| Crystal | Symmetry | Functional | Surface energy σ [J m-2] |
|---|---|---|---|
| Ga$_{4}$Al$_{3}$Cs$_{9}$P$_{2}$(011) surface | P2$_{1}$/c | ML-r2SCAN+rVV10 | 0.28 |